Machine-learning estimates, not calculations

Formula; Theory; Remark; Work of separation [J/m²]
film of SnSe(100) (Pnma) on CaZn₂As₂(0001); ML-predicted r²SCAN+rVV10; -; 0.5
film of ThNi₂(0001) on BeSe(110); ML-predicted r²SCAN+rVV10; this method failed a lab check: work of separation; 1.9
film of AlB2-type YSi₂(101̄0) on TaO₂(110); ML-predicted r²SCAN+rVV10; -; 1.3
P6/mmm YB2(10-11) on P-3m1 MgAl2C2(0001); ML-predicted r²SCAN+rVV10; this method failed a lab check: work of separation; 1.9
film of Mo₃B₂(100) on Mn₂Au(110); ML-predicted r²SCAN+rVV10; -; 3.6
film of TiO₂(110) (P4₂/mnm) on YI₃(0001); ML-predicted r²SCAN+rVV10; -; 0.2
film of ThTe(111) on Ir(111); ML-predicted r²SCAN+rVV10; -; 4
film of LaCu₂(101̄1) on hexagonal MoS₂(0001); ML-predicted r²SCAN+rVV10; this method failed a lab check: work of separation; 1.2
Pm-3m YPt3(100) on C2/m Sr2Ru3O10(10-1); ML-predicted r²SCAN+rVV10; -; 3.6
Pbcn W2C(101) on Cmcm VB(010); ML-predicted r²SCAN+rVV10; -; 6.2
film of NbTe₄(110) on ScVO₄(101); ML-predicted r²SCAN+rVV10; this method failed a lab check: work of separation; 0.4
P63/mmc Ru(0001) on P-3m1 Ta2C(10-10); ML-predicted r²SCAN+rVV10; -; 5.9